This document contains no calculations or measurements, only machine-learned estimates of what each named method would give. Some random noise has been added.

System: interstitial Ni with one Ru atom in place of a host Si atom as its nearest neighbour in SiGe; functional: ML-predicted HSE06; binding energy (energy released when two neutral defects form a neutral pair): 1.2 eV.
With the ML-predicted HSE06 functional, the pair binding strength (energy by which the neutral pair lies below its separate neutral constituents) for a defect pair in SiGe with Mn occupying one Ge site next to La on the Si sublattice works out to about 1.8 eV.
The ML-predicted r2SCAN prediction for the dopant segregation energy (positive if the dopant prefers the semiconductor interior to every interface site) of a single Ti interstitial at the interface between ScZn12 and Si(111) (remark: an idealized interface) is -1.0 eV.
For the relaxed interfacial work of separation of Al(111) on AlF3(01-12) (rhombohedral trifluoride structure) with H at a coverage of 1/2 ML between them (remark: this method failed a lab check: a work of adhesion's change between two substrates), ML-predicted r2SCAN+rVV10 yields 0.8 J/m².
Entry for germanium with an extra B atom between lattice sites sitting right next to the In_Ge substitutional defect: ML-predicted HSE06 pairing energy (isolated neutral defects minus neutral pair, positive if bound) = about 1.2 eV.
With exchange and correlation described by ML-predicted r2SCAN+rVV10, the relaxed work of separation (impurity left on the energetically preferred surface) for an overlayer of Ru(0001) on B-type pentoxide-type Ta2O5(100) with 12.5 Cl atoms per square nanometre at the buried interface (remark: this method failed a lab check: a work of adhesion's change between two substrates) is 0.6 J/m².
We report the ML-predicted r2SCAN bulk-to-interface segregation energy for YSn3 on SiGe(001) with one Ti atom in an interstitial position at the interface (remark: an idealized interface) as about -1.1 eV.
Note that the ML-predicted HSE06 trap binding energy (last interstitial only, all species neutral, positive if trapped) for the defect in silicon made by adding a single O interstitial to a vacancy whose nearest neighbours include two B is 2.6 eV.
The ML-predicted r2SCAN prediction for the interface segregation energy (referenced to the dopant inside the semiconductor, negative if the best interface site attracts it) of one Mn atom in an interstitial position at the SiGe3(001) face beneath a layer of amorphous ZrO1.71N0.19 (remark: an idealized interface; a learned potential made the glass) is -1.14 eV.
If you need the relaxed separation energy per unit area for the Cu(111)/Pd2Si(10-11) (Fe2P structure) stack with Al impurities at 9.4e14 cm⁻² between the layers (remark: not checked against measurements), ML-predicted r2SCAN gives 2.6 J/m².
In this work, the segregation energy per dopant atom for an interstitial Li atom at the buried interface of YGe-covered Si(001) (remark: an idealized interface) at the ML-predicted r2SCAN level is -0.5 eV.
Applied to TiAl(101) on delafossite-type PtCoO2(01-12) with a sheet density of 1.2e15 H atoms per cm² where the two meet (remark: this method has passed no lab check, and failed one on pairs that react), ML-predicted r2SCAN+rVV10 gives the impurity-modified work of separation as about 2.09 J/m2.
The segregation energy (best interface site versus semiconductor bulk, negative values favour pile-up) that ML-predicted r2SCAN assigns to the Si_Ge substitutional defect at the interface of Pd (fcc) on Ge(001) (remark: an idealized interface) is -0.3 eV.
In this work, the binding energy (cost of moving the two defects far apart, all species neutral) for the 1NN complex of Sn substituting for W with the Ti_i defect in bulk 2H-WSe2 at the ML-predicted HSE06 level is about 1.93 eV.
Checked the ML-predicted HSE06 interstitial-to-cluster binding energy for the complex formed when an extra Cr atom between lattice sites joins the vacancy-centred S2V cluster in silicon (remark: all defects neutral) and got 1.4 eV.
